Values estimated by a neural network for known or invented materials (not simulated directly).

At the ML-r2SCAN level, a crystalline Zr₃Ni gate electrode on HfSiO₄ (remark: a learned potential made the glass; this method failed a lab check) shows an effective work function of 3.9 eV.
At the ML-r2SCAN level, a largely disordered HfIr gate electrode on Al₂O₃, with 7 O/nm² at the interface (remark: a learned potential made the glass; this method failed a lab check) shows an effective work function of 4.2 eV.
At the ML-r2SCAN level, a largely disordered Pt₃Sr gate electrode on HfO₂ (remark: a learned potential made the glass; this method failed a lab check) shows an effective work function of 4.2 eV.
At the ML-r2SCAN level, Zr3Ni on amorphous ZrO2 (remark: a learned potential made the glass; this method failed a lab check) shows an effective work function of 3.7 eV.
According to ML-r2SCAN, a FeNi gate electrode on HfSiO₄ (remark: a learned potential made the glass; this method failed a lab check) has an effective work function of 4.5 eV.
At the ML-r2SCAN level, a HfSi gate electrode on Al₂O₃, with 7 O/nm² at the interface (remark: a learned potential made the glass; this method failed a lab check) shows an effective work function of 4.1 eV.
According to ML-r2SCAN, crystalline AuNb on amorphous Al2O3 (remark: a learned potential made the glass; this method failed a lab check) has an effective work function of 4.3 eV.
According to ML-r2SCAN, a GaNb gate electrode on HfO₂ (remark: a learned potential made the glass; this method failed a lab check) has an effective work function of 4.0 eV.
According to ML-r2SCAN, a largely disordered Ni₃W gate electrode on HfO₂, with 7 O/nm² at the interface (remark: a learned potential made the glass; this method failed a lab check) has an effective work function of 5.0 eV.
At the ML-r2SCAN level, a crystalline HfTiC₂ gate electrode on ZrO₂ (remark: a learned potential made the glass; this method failed a lab check) shows an effective work function of 4.6 eV.
At the ML-r2SCAN level, a WAl gate electrode on HfO₂ (remark: a learned potential made the glass; this method failed a lab check) shows an effective work function of 3.6 eV.
According to ML-r2SCAN, a Bi₃Ta gate electrode on SiO₂ (remark: a learned potential made the glass; this method failed a lab check) has an effective work function of 4.1 eV.
At the ML-r2SCAN level, largely disordered Ag3Ru on amorphous Al2O3 with 4.5 O/nm² between them (remark: a learned potential made the glass; this method failed a lab check) shows an effective work function of 5.8 eV.
At the ML-r2SCAN level, a MoY gate electrode on ZrO₂ (remark: a learned potential made the glass; this method failed a lab check) shows an effective work function of 3.6 eV.
According to ML-r2SCAN, a crystalline Sc gate electrode on ZrO₂ (remark: a learned potential made the glass; this method failed a lab check) has an effective work function of 3.5 eV.
At the ML-r2SCAN level, a Sb₃Ru gate electrode on SiO₂ (remark: a learned potential made the glass; this method failed a lab check) shows an effective work function of 4.5 eV.